# Estimates from a network trained on simulations for possibly hypothetical materials

orthorhombic W2Pd3O12 (space group No. 60), (131)-oriented surface | ML-r²SCAN | specific surface energy 0.93 J/m^2
orthorhombic BaVN3 (space group No. 63), (023)-oriented surface | ML-r²SCAN+rVV10 | specific surface energy 0.95 J/m^2
trigonal sodium iodide (NaI) (space group No. 164), (0001)-oriented surface | ML-r²SCAN+rVV10 | specific surface energy 0.11 J/m^2
CsRbGeS3 (space group P-1), (01-1) surface | ML-r²SCAN | specific surface energy 0.16 J/m^2